{"compound": "La22Zn10Co21", "space_group": "Cmcm", "method": "ML-PBEsol", "predicted band gap E_g [eV]": 0.00}
{"compound": "Zn8SnSe6F6", "space_group": "P212121", "method": "ML-r2SCAN+rVV10", "predicted band gap E_g [eV]": 1.96}